Estimates, from a fitted model

Each compound, then its ML-estimated compression modulus [gigapascals]
Zn0.9504Ca0.0096Cu0.03Mg0.01CO3: 124
SrICl: 30.7
Y₀.₉₅Ho₀.₀₅: 41.3
Sc₃CdAu₂C₄N₇: 57
C0.24Ta2.76Ru: 269
ClInV: 42.0
Cu0.9Co0.1S2: 83
LuMoS (P4/nmm, no. 129): 124